Machine-learning estimates, not calculations

Compound  Symmetry  System  Theory  Result
diamond cubic Si  Fd-3m  Mn_i defect paired with an extra C atom between lattice sites at nearest-neighbour distance  ML-estimated HSE06  binding energy (attraction positive) for C_i(0) + Mn_i(0) → C_i–Mn_i(0) 2.25 eV
2H-AlN  -  Ca-on-Al substitution with one Sr atom in place of a host Al atom as its nearest neighbour  ML-predicted HSE06  binding energy (positive if they attract) (between neutral defects) 0.45 eV
alpha-Al2O3  -  C on Al's site next to interstitial Be  ML-HSE06  energy lowering upon pairing, C_Al(-1) + Be_i(+2) → C_Al–Be_i(+1) 3.45 eV
monoclinic HfO2  -  substitutional Be on the Hf sublattice next to a Ni interstitial  ML-estimated HSE06  binding energy (attraction positive) for Be_Hf(-2) + Ni_i(+2) → Be_Hf–Ni_i(0) 2.68 eV